Machine-learning estimates for real and hypothetical materials (not first-principles results).

Calculations on Na<sub>2</sub>N<sub>2</sub> [P-62m, no. 189] (T = 300 K) with ML-r²SCAN yield a phonon thermal conductivity of the isotopically pure crystal of 4.9 W m⁻¹ K⁻¹. Calculations on AuPO<sub>4</sub> [C2/c, no. 15] (T = 300 K) with ML-r²SCAN yield a phonon thermal conductivity of the isotopically pure crystal of 11.5 W m⁻¹ K⁻¹. With ML-r²SCAN, we obtain for RuIrF6 [R-3] (at 300 K) a phonon thermal conductivity of the isotopically pure crystal of 19.9 W m⁻¹ K⁻¹. With ML-r²SCAN, we obtain for TiIrZnAl [F-43m, no. 216] (T = 300 K) a phonon thermal conductivity of the isotopically pure crystal of 6.4 W m⁻¹ K⁻¹. With ML-r²SCAN, we obtain for BaCr2Se4 [Pmmn] (at 300 K) a phonon thermal conductivity of the isotopically pure crystal of 4.0 W m⁻¹ K⁻¹. Calculations on LiBe<sub>2</sub>AlGe<sub>4</sub>S<sub>8</sub>Br<sub>8</sub> [Cc, no. 9] (temperature: 300) with ML-r²SCAN yield a direction-averaged phonon thermal conductivity of the isotopically pure crystal at room temperature from the Boltzmann transport equation with r2SCAN of 0.43 W m⁻¹ K⁻¹. With ML-r²SCAN+rVV10, we obtain for PrBiS2O [Cmc21] (at 300 K) a phonon thermal conductivity of the isotopically pure crystal of 2.36 W m⁻¹ K⁻¹. Calculations on Rb<sub>4</sub>Al<sub>3</sub>SbClF<sub>15</sub> [I2<sub>1</sub>2<sub>1</sub>2<sub>1</sub>, no. 24] (T = 300 K) with ML-r²SCAN yield a phonon thermal conductivity of the isotopically pure crystal of 0.76 W m⁻¹ K⁻¹. With ML-r²SCAN, we obtain for CsTlGe<sub>2</sub>Se<sub>2</sub>S<sub>2</sub> [Pm, no. 6] (T = 300 K) a phonon thermal conductivity of the isotopically pure crystal of 0.41 W m⁻¹ K⁻¹. Calculations on Sr<sub>3</sub>O<sub>2</sub>S [P-3m1, no. 164] (T = 300 K) with ML-r²SCAN+rVV10 yield a phonon thermal conductivity of the isotopically pure crystal of 6.8 W m⁻¹ K⁻¹. Calculations on NaSn3As3 [Pnma] with ML-r²SCAN yield a direction-averaged phonon thermal conductivity of the isotopically pure crystal at room temperature from the Boltzmann transport equation with r2SCAN of 1.39 W m⁻¹ K⁻¹. With ML-r²SCAN, we obtain for V<sub>2</sub>SiSe<sub>4</sub> [Pnma, no. 62] (T = 300 K) a phonon thermal conductivity of the isotopically pure crystal of 7.1 W m⁻¹ K⁻¹.